| Crystal | Symmetry | Case | Theory | Remark | Result |
|---|---|---|---|---|---|
| Mn2NiPt5 | Pbam, No. 55 | - | ML-r2SCAN | - | estimated VBM–CBM gap 0.00 eV |
| MgSb6S8I4 | P-1, No. 2 | - | ML-r2SCAN+rVV10 | - | electron effective mass m* 0.53 m_e |
| tetragonal ZrH2 (101)/orthorhombic Cu2HgSiS4 (010) Schottky contact | - | - | ML-r2SCAN+rVV10 with HSE06 band edges | this method failed a lab check | electron barrier height 0.41 eV |
| P2N6H10S | P2_1/c, No. 14 | - | ML-r2SCAN+rVV10 | - | hole effective mass mh* 6.6 m_e |
| Cs5CeSc2Ag3Te3O6 | C2/m, No. 12 | - | ML-HSE06 | - | estimated VBM–CBM gap 1.22 eV |
| Ba4Si3GePt4(100) | P2_13, No. 198 | - | ML-r2SCAN | - | surface energy per unit area 0.88 J/m² |
| cubic RuAl (110)/cubic Li2S (110) interface | - | - | ML-r2SCAN+rVV10 | this method failed a lab check | work of separation (WoS) 1.30 J/m² |
| YMn3Si2 | C2/m, No. 12 | - | ML-r2SCAN | - | shear modulus 71 GPa |
| β-(Al0.625Ga0.375)2O3/β-(Al0.375Ga0.625)2O3 heterojunction on a (001) β-Al0.5In0.25Ga1.25O3 substrate | - | - | an ML model of a dielectric-dependent hybrid + SOC | this method failed a lab check | Ec(β-Al0.75Ga1.25O3) - Ec(β-Al1.25Ga0.75O3) -0.47 eV |
| a-Ag–In–As (43 at.% Ag, 16 at.% In and 41 at.% As) | - | - | ML-r2SCAN with HSE06's shift | a learned potential made the glass; this method failed a lab check | estimated optical band gap (Tauc) 0.71 eV |
| CaSr2F6 | I4/mmm, No. 139 | F-site vacancy (V_F) | ML-r2SCAN with HSE06 band edges | further charges may be stable | E(0/+) - E_VBM 7.47 eV |
| Y4FeCoB5 | C2/m, No. 12 | - | ML-HSE06 | - | estimated VBM–CBM gap 0.00 eV |
| orthorhombic ScAlN2 (010) [wurtzite (10-10)]/cubic CuCl (100) stack | - | - | ML-r2SCAN+rVV10 with HSE06 band edges | - | Ev(ScAlN2) - Ev(CuCl) -0.91 eV |
| crystalline Mo3Ta on an a-SiO2 substrate | - | - | ML-r2SCAN | a learned potential made the glass | work of separation W_sep without relaxation 1.88 J/m² |
| monolayer MoSe2 on Hf(10-10) | - | - | ML-r2SCAN+rVV10 | - | ideal work of separation (unrelaxed) 2.33 J/m² |
| KGdCuO3 | C2/m | - | ML-r2SCAN+U | - | bulk modulus 92 GPa |